Predictions of a model fitted to DFT for known or invented materials

Calculations on ScTi(100) surface (#198) with ML-DFT-r2SCAN yield an E_vac − E_F of 3.31 eV.
With ML-r2SCAN+rVV10, we obtain for AlGaSc2Se2Te4 (#2) an electron effective mass m* of 0.74 m₀.